Machine-learning estimates for materials that may not exist (not first-principles results):

crystal	space group	system	functional	remark	E_form at the VBM (q = -1) [eV]
BaSb2O6	P-31m	Cl on O's site, in the growth that favours it most	ML-r2SCAN with HSE06 band edges	further charges may be stable	6.7
thorium nitride iodide	P4/nmm, #129	C incorporated on the N sublattice (C_N), optimal growth conditions for forming the defect	ML-r2SCAN+rVV10 with HSE06 band edges	further charges may be stable	2.8
tin disulfide	P-3m1, #164	Sb incorporated on the Sn sublattice (Sb_Sn), optimal growth conditions for forming the defect	ML-r2SCAN+rVV10 with HSE06 band edges	further charges may be stable	2.3
CaH2	Pnma	Pr on Ca's site, in the growth that favours it most	ML-r2SCAN with HSE06 band edges	further charges may be stable	5.3
Ag2In2SSe3	C2	F on Se's site, in the growth that favours it most	ML-r2SCAN+rVV10 with HSE06 band edges	further charges may be stable	2.8
lanthanum oxyfluoride	R-3m, #166	interstitial H atom (H_i), optimal growth conditions for forming the defect	ML-r2SCAN with HSE06 band edges	further charges may be stable	5.1
Sc2O3	R-3c	Zn on Sc's site, in the growth that favours it most	ML-r2SCAN with HSE06 band edges	further charges may be stable	3.1
scandium bismuth oxide (ScBiO3)	R-3, #148	interstitial H atom (H_i), optimal growth conditions for forming the defect	ML-r2SCAN with HSE06 band edges	further charges may be stable	4.3
Ge7Si25	P1, #1	Ga incorporated on the Ge sublattice (Ga_Ge), optimal growth conditions for forming the defect	ML-r2SCAN with HSE06 band edges	further charges may be stable	0.8
Tl2SiS3	P-1	F on S's site, in the growth that favours it most	ML-r2SCAN+rVV10 with HSE06 band edges	further charges may be stable	3.3
gallium niobate	C2/m, #12	Br incorporated on the O sublattice (Br_O), optimal growth conditions for forming the defect	ML-r2SCAN with HSE06 band edges	further charges may be stable	7.5
copper tungsten oxide (Cu2WO4)	C2/c, #15	interstitial H atom (H_i), optimal growth conditions for forming the defect	ML-r2SCAN with HSE06 band edges	further charges may be stable	3.3
wurtz-kesterite Ag2ZnSiS4	-	Fe incorporated on the Zn sublattice (Fe_Zn), optimal growth conditions for forming the defect	ML-r2SCAN with HSE06 band edges	further charges may be stable	2.6
calcium copper cobalt fluoride (CaCuCo2F8)	P-6m2, #187	interstitial F (F_i), optimal growth conditions for forming the defect	ML-r2SCAN with HSE06 band edges	further charges may be stable	2.7
copper titanium selenide (Cu2TiSe3)	C2/m, #12	N incorporated on the Se sublattice (N_Se), optimal growth conditions for forming the defect	ML-r2SCAN with HSE06 band edges	further charges may be stable	2.0
Zn2MoO4(TeO3)	P2_1, #4	Rh incorporated on the Zn sublattice (Rh_Zn), optimal growth conditions for forming the defect	ML-r2SCAN with HSE06 band edges	further charges may be stable	5.1
strontium cobalt oxide (SrCo4O7)	C2/c, #15	interstitial H atom (H_i), optimal growth conditions for forming the defect	ML-r2SCAN with HSE06 band edges	further charges may be stable	3.7
Bi2Se2S	Pnma, #62	vacant S site (Va_S), optimal growth conditions for forming the defect	ML-r2SCAN+rVV10 with HSE06 band edges	further charges may be stable	2.5
HgZn3Te4	I-42m	Te on Zn's site, in the growth that favours it most	ML-r2SCAN+rVV10 with HSE06 band edges	further charges may be stable	3.0
Ba5MgTe6	C2/m	Ba vacancy, in the growth that favours it most	ML-r2SCAN+rVV10 with HSE06 band edges	further charges may be stable	2.4
SrCuSbOSe2	P2_1/m, #11	Ba incorporated on the Sb sublattice (Ba_Sb), optimal growth conditions for forming the defect	ML-r2SCAN with HSE06 band edges	further charges may be stable	1.5
ZnSc2O4 spinel	-	vacant Zn site (Va_Zn), optimal growth conditions for forming the defect	ML-r2SCAN with HSE06 band edges	further charges may be stable	5.5
Tl3NbS4	P-43m	S vacancy, in the growth that favours it most	ML-r2SCAN with HSE06 band edges	further charges may be stable	4.4
copper mercury gallium sulfide (Cu2HgGaS4)	Pmn2_1, #31	Ga on the Cu site (Ga_Cu), optimal growth conditions for forming the defect	ML-r2SCAN with HSE06 band edges	further charges may be stable	2.8